Estimated by a model fitted to DFT

formula & symmetry & case & functional & remark & result \\
\hline
monoclinic ZrO2 & - & W on Zr's site next to interstitial Cl & estimated HSE06 & - & binding energy (Fermi level at mid-gap) 0.21 eV \\
α-Al2O3 & - & Fe on Al's site next to Zr on Al's site & estimated HSE06 & - & binding energy (positive if they attract) (Fe_Al(-1) + Zr_Al(0) → Fe_Al–Zr_Al(-1)) 0.84 eV \\
monoclinic HfO2 & - & Fe on Hf's site next to Zr on Hf's site & ML-predicted HSE06 & - & binding energy, neutral complex from neutral partners 0.03 eV \\
zincite (ZnO) & - & P atom occupying a Zn site beside Ga in place of one Zn atom & ML-HSE06 & shallow levels aren't counted & +4/+2 thermodynamic level (from VBM) 1.33 eV \\
bromellite (BeO) & - & nearest-neighbor pair of a N interstitial and a Li_Be substitution & ML-HSE06 & shallow levels aren't counted & 0/-1 level, VBM-referenced 3.74 eV \\
Hf0.5Zr0.5O2 in hafnia's polar orthorhombic form, with Hf and Zr in alternate (001) planes & - & substitutional C on the O site with one Zn atom in place of a host Hf atom as its nearest neighbour & ML-HSE06 & - & binding energy (positive if they attract) (C_O(+2) + Zn_Hf(-2) → C_O–Zn_Hf(0)) 2.3 eV \\
quartz (SiO2) & P3221 & Cr interstitial adjacent to the As-on-O substitution & ML-estimated HSE06 & - & binding energy (positive if they attract) (As_O(+1) + Cr_i(+2) → As_O–Cr_i(+3)) -0.38 eV \\
wurtzite GaN & - & Hf_Ga-O_N pair & ML-estimated HSE06 & - & binding energy with the Fermi level at mid-gap -0.52 eV \\